| Compound | Symmetry | Case | Theory | Result |
|---|---|---|---|---|
| silicon carbide (SiC) | P63mc | Nb at the Si position | ML-r²SCAN, against HSE06's band edges | depth ΔE of the deepest defect level from the closer of Ec and Ev 1.0 eV |
| Cs2TlW2V2O12 | P-4m2 | - | ML-r2SCAN | atomization energy per atom 5.7 eV per atom |